Estimates, from a fitted model

# ML-estimated bulk modulus K [GPa]; ML-estimated atomic volume [Å³]; ML-estimated room-temperature thermal conductivity [W/(m K)]; ML-estimated thermal expansion coefficient [10⁻⁶/K]; ML-estimated shear modulus [GPa]
cubic TlCaF3: 51 17.39 1.4 19.7 25.4
Ho2P (No. 194): 78 23.9 11 11.0 45.2
CsTi0.13W1.87O6 (No. 227): 98 15.55 1.8 10.1 47.8
YFeWS6: 46.9 20.7 2.7 11.6 25.4
Pd6Ni25S27: 114 14.62 10 13.1 45.8
CeMn2GeO6: 139 11.92 2.9 9.1 64
CaWO3: 179 11.93 4.8 9.0 84
La0.52Ca0.48MnO3: 158 11.21 10 11.6 82